Estimates, from a fitted model

Columns: ML-estimated Debye temperature [K]; ML-estimated bulk modulus [gigapascals]
GdZrTiNbCo, 249, 93
PrZnTl, 221, 60
ZrGaRh2, 347, 194
Fe1.1Mn0.2Al0.5Ga0.2, 435, 138
ErCd2Fe2C, 287, 108
Co5.76Mo7.24, 439, 257
InAs0.36P0.64, 278, 64
Nb3S7 [I-43m], 285, 51